Values estimated by a neural network for materials that may not exist (not first-principles results):

ML-r2SCAN meta-GGA run on N3ZnIn2 [Pmmn] finished: estimated band gap = 0.00 eV
ML-r²SCAN+rVV10 run on tetragonal NbP(001) grown on orthorhombic CaSc2O4(001) (remark: this method failed a lab check) finished: work of interfacial separation = 2.01 J/m^2